crystal  space group  system  functional  remark  result
Ba$_3$Al$_3$N$_5$  #15  aluminum-site silicon (Si$_\text{Al}$)  an ML model of the study of a defect (r2SCAN, against HSE06's band edges)  further charges may be stable  defect's formation energy in mid-gap, under the growth that favours it 0.03 eV
ScV$_8$N$_9$  #193  -  ML-r2SCAN, quasi-harmonic to first order  -  mean linear thermal expansion at 300 K by r2SCAN 6.1 10⁻⁶/K